{"compound": "Ca6YScZn9In4Co", "space_group": "R3m", "method": "ML-r2SCAN meta-GGA", "plasma frequency ωp [eV]": 2.7}
{"compound": "orthorhombic Ag3MnTa2Sc4Zr2", "space_group": "Pmm2", "method": "ML-r2SCAN meta-GGA", "plasma frequency ωp [eV]": 2.6}
{"compound": "amorphous SiO2/HfO2 with an oxide layer of 50% Tb and 50% W, at 10.9×10¹⁴ cations/cm²", "method": "ML-r2SCAN meta-GGA", "remark": "a learned potential made the glass; this method failed a lab check; the HfO2 is largely crystalline", "ΔVth [V]": -0.23}
{"compound": "SrHCl(001) with a CuS(0001) overlayer", "method": "ML-r2SCAN+rVV10", "remark": "this method failed a lab check", "interfacial work of separation [J m⁻²]": 0.4}